Q: What does ML-r2SCAN give for YScPt₂In₂ (P3̄m1)?
A: The imaginary part of the interband dielectric function at 5 eV is 8.32.